Estimates, from a fitted model

Columns: ML-estimated relative permittivity; ML-estimated thermal conductivity [W/(m K)]; ML-estimated bulk modulus [GPa]
LaCdO3 | 25, 3.02, 120
Ag0.03Cu0.97Cl | 6.8, 0.64, 39
Pb0.91Sn0.09Te | 430, 1.64, 41
Sr2Ti(GeO4)2 | 21, 1.83, 80
Sm3FeO6 | 17, 3.18, 150
Na1.3Ag0.7MoO4 | 9, 1.39, 52
Sr3ZrRu2O9 | 30, 2.25, 180
Ca0.8Sr0.2Co0.92Al0.16Si1.92O6 | 8, 3.45, 120